Q: What does ML-r2SCAN+rVV10 with HSE06 band edges give for cubic NiSi2(110)/tetragonal AgInSe2(110) (remark: this method failed a lab check)?
A: The n-type SBH is -0.26 eV.

Q: What does ML-r2SCAN+rVV10 with HSE06 band edges give for Fm-3m YSe(100) on P63mc CuI(10-10) (remark: this method failed a lab check)?
A: The n-type SBH is 0.80 eV.

Q: What does ML-r2SCAN+rVV10 with HSE06 band edges give for cubic V(110)/hexagonal AlN(10-10) (remark: this method failed a lab check)?
A: The n-type SBH is 2.43 eV.

Q: What does ML-r2SCAN+rVV10 with HSE06 band edges give for Fm-3m ScSb(100) on F-43m ZnS(100) (remark: this method failed a lab check)?
A: The n-type SBH is 1.69 eV.

Q: What does ML-r2SCAN+rVV10 with HSE06 band edges give for orthorhombic WP2(010)/rhombohedral MgPdF6(01-12) (remark: this method failed a lab check)?
A: The n-type SBH is 0.83 eV.

Task: estimate the ML-r2SCAN+rVV10 with HSE06 band edges result for tetragonal CuAl2(211)/orthorhombic GeS(100) (remark: this method failed a lab check).
Answer: n-type SBH 0.77 eV

Task: estimate the ML-r2SCAN+rVV10 with HSE06 band edges result for tetragonal TiAl(110)/tetragonal Bi2O2Se(112) (remark: this method failed a lab check).
Answer: n-type SBH -0.61 eV

Task: estimate the ML-r2SCAN+rVV10 with HSE06 band edges result for cubic Ta(110)/monoclinic Ba2TiO4(10-1) (remark: this method failed a lab check).
Answer: n-type SBH 1.39 eV